Predictions of a model fitted to DFT for real and hypothetical materials

Compound & Functional & Remark & Predicted Tauc gap [eV] \\
\hline
amorphous Zr85Si15 oxide & ML-r2SCAN with HSE06's shift & a learned potential made the glass; this method failed a lab check & 5.19 \\
SiO$_{2}$-SrO-HfO$_{2}$ glass (22 mol% SrO and 14 mol% HfO$_{2}$, balance SiO$_{2}$) & ML-r2SCAN with HSE06's shift & a learned potential made the glass; this method failed a lab check & 6.34 \\
Te$_{42}$Si$_{39}$S$_{19}$ glass & ML-r2SCAN with HSE06's shift & a learned potential made the glass; this method failed a lab check & 1.47 \\
amorphous In48Te30S22 & ML-r2SCAN with HSE06's shift & a learned potential made the glass; this method failed a lab check & 0.79 \\
Ge$_{62}$Se$_{22}$Ga$_{16}$ glass & ML-r2SCAN with HSE06's shift & a learned potential made the glass; this method failed a lab check & 0.64 \\
Al$_{2}$O$_{3}$-P$_{2}$O$_{5}$-SiO$_{2}$ glass (30.8 mol% Al$_{2}$O$_{3}$ and 23.1 mol% P$_{2}$O$_{5}$, balance SiO$_{2}$) & ML-r2SCAN with HSE06's shift & a learned potential made the glass; this method failed a lab check & 7.03 \\
Zr$_{0.71}$Al$_{0.29}$O$_{0.85}$N$_{0.67}$ glass & ML-r2SCAN with HSE06's shift & a learned potential made the glass; this method failed a lab check & 3.30 \\
Ta$_{2}$O$_{5}$-doped PbO glass (16.3 mol% Ta$_{2}$O$_{5}$) & ML-r2SCAN with HSE06's shift & a learned potential made the glass; this method failed a lab check & 3.23 \\